# ML estimates for real and hypothetical materials (not first-principles results)

Cr(110) on Mo2N(101) (anti-anatase structure)
functional: ML-r2SCAN+rVV10
remark: this method failed a lab check
reversible work per unit area to separate the interface into two free surfaces: 4.1 J/m2